Formula & Symmetry & Functional & Result \\
\hline
Br$_{6}$CuHgNaZn & C2, monoclinic & ML-r²SCAN & ε$_{∞}$ (r2SCAN) 4.02 \\
AlO$_{3}$Pr & R$\bar{3}$c, rhombohedral & ML-r²SCAN & ion-clamped dielectric constant 4.29 \\